Estimates, from a fitted model

# ML-estimated electron affinity χ [eV]; ML-estimated heat of formation [eV/at.]
Cl3RbTe, 3.49, -1.29
K2LiSb, 1.84, -0.56
monosilane, 0.87, 0.03
K0.05Rb0.95F (Fm-3m), -0.53, -2.88
CsGeK2, 1.11, -0.17
TeCu0.05Se1.95, 4.73, -0.02
CH6NGeBr3 (Pm-3m), 3.33, -0.42
EuF7Pd, 6.89, -2.59
OZn2, 4.02, -0.97
Be3Br12Sm2, 2.90, -1.68
tungsten tetrafluoride, 4.97, -2.44
GeTe0.1Se0.9, 4.24, -0.27
MgP2Zn2 (P-3m1), 3.53, -0.55
Zn0.5Sn1.5C2, 4.04, 0.46
GeH6CI3N, 3.76, -0.28
FeLa4O9Sb, 2.04, -3.08